Neural-network predictions (not simulated directly).

When a-Sr–B–Y–Al–O (29.9 at.% Sr, 7.4 at.% B, 5.1 at.% Y, 3.7 at.% Al and 54 at.% O) is calculated with ML-r2SCAN+rVV10 (remark: a learned potential made the glass), the formation energy is -3.1 eV/atom.